Machine-learning estimates for known or invented materials:

* BeSiP2 (space group Pmc21), temperature: 300: ML-r²SCAN isotopically pure average lattice thermal conductivity at 300 K (r2SCAN, BTE) 124 W/m·K
* hexagonal Zr5Ga4 (space group P6_3/mcm), (10-10) facet: ML-r²SCAN H adsorption energy (r2SCAN) -1.3 eV
* In0.3125Ga0.6875As0.9375P0.0625–Al0.875In0.125Sb heterointerface, pseudomorphic on InP(001): ML-HSE06+SOC (remark: this method failed a lab check) valence band offset (first layer relative to the second layer) -0.5 eV
* Zr3CoB7 (space group Cmcm), neutral B vacancy, B-rich: ML-r²SCAN E_form 1.5 eV
* AuTi on amorphous HfO2: ML-r²SCAN (remark: a learned potential made the glass) ideal work of separation with unrelaxed surfaces 2.9 J/m2
* cubic Bi3Ga5O12 (space group Ia-3d), interstitial H: an ML model of the study of a defect (r2SCAN, against HSE06's band edges) (remark: further charges may be stable) formation energy of the defect with the Fermi level at mid-gap, under growth conditions that favour it 1.1 eV
* ErZn12 contact to In2AsP(110): ML-r²SCAN interfacial energy 0.6 J/m2
* ZnTe0.5S0.5–Zn0.375Mg0.625S0.5625Te0.4375 heterointerface, pseudomorphic on GaAs(001): ML-HSE06+SOC (remark: this method failed a lab check) valence band offset (first layer relative to the second layer) 0.2 eV